# Surrogate-model predictions for known or invented materials (not first-principles results)

Formula	Space group	Theory	Optical reflectivity R at 550 nm [%]
HfPd5Cr4	P4/mmm	ML-r²SCAN	52.4